Machine-learning estimates for real and hypothetical materials (not calculations)

ML-HSE06 with spin–orbit coupling gives the Al0.5In0.5P/AlP0.9375As0.0625 heterojunction grown on GaAs(001) (remark: this method failed a lab check) a band offset VBM(first layer) − VBM(second layer) of 0.1 eV. ML-HSE06 with spin–orbit coupling gives the In0.4375Al0.25Ga0.3125As0.5P0.5/AlSb0.125As0.875 heterojunction grown on In0.375Al0.625As(001) (remark: this method failed a lab check) a band offset VBM(first layer) − VBM(second layer) of 0.0 eV. ML-HSE06 with spin–orbit coupling gives the Ga0.875Al0.125Sb/InSb0.0625As0.9375 heterojunction grown on Ge(110) (remark: this method failed a lab check) a band offset VBM(first layer) − VBM(second layer) of 0.6 eV. ML-HSE06 with spin–orbit coupling gives the In0.3125Al0.125Ga0.5625As/Ga0.3125Al0.6875P heterojunction grown on GaAs(001) (remark: this method failed a lab check) a band offset VBM(first layer) − VBM(second layer) of 0.8 eV. ML-HSE06 with spin–orbit coupling gives the ZnTe0.8125S0.1875/In0.75Ga0.25As0.25P0.75 heterojunction grown on InP(001) (remark: this method failed a lab check) a band offset VBM(first layer) − VBM(second layer) of 0.2 eV. ML-HSE06 with spin–orbit coupling predicts that the GaAs/Si heterojunction grown on In0.375Al0.625As(001) (remark: this method failed a lab check) has a band offset VBM(first layer) − VBM(second layer) of 0.1 eV. ML-HSE06 with spin–orbit coupling predicts that the Ge/In0.4375Ga0.5625As0.8125P0.1875 heterojunction grown on GaAs(001) (remark: this method failed a lab check) has a band offset VBM(first layer) − VBM(second layer) of 0.5 eV. ML-HSE06 with spin–orbit coupling gives the In0.8125Al0.1875As0.8125P0.1875/MgSe0.5625S0.4375 heterojunction grown on InP(110) (remark: this method failed a lab check) a band offset VBM(first layer) − VBM(second layer) of 2.0 eV.